Zr2CaGe3Bi4 [P-4m2, No. 115]
functional: ML-r2SCAN meta-GGA
Drude plasma energy ħΩ_p: 4.53 eV

ScPd2Cu [P4/mmm, No. 123]
functional: ML-r2SCAN meta-GGA
Drude plasma energy ħΩ_p: 3.14 eV

Sc10Al2Ga5Ni4Ru2 [I-4m2, No. 119]
functional: ML-r2SCAN meta-GGA
Drude plasma energy ħΩ_p: 2.00 eV

La4Pt12Sn [P-6m2, No. 187]
functional: ML-r2SCAN meta-GGA
Drude plasma energy ħΩ_p: 2.55 eV

PtHg4 [Im-3m, No. 229]
functional: ML-r2SCAN meta-GGA
Drude plasma energy ħΩ_p: 3.41 eV

Ca4Au5Ge3 [Cm, No. 8]
functional: ML-r2SCAN meta-GGA
Drude plasma energy ħΩ_p: 2.72 eV

TaMg8 [I4/mmm, No. 139]
functional: ML-r2SCAN meta-GGA
Drude plasma energy ħΩ_p: 4.02 eV

Ti2Mo3Si4 [P21/c, No. 14]
functional: ML-r2SCAN meta-GGA
Drude plasma energy ħΩ_p: 2.99 eV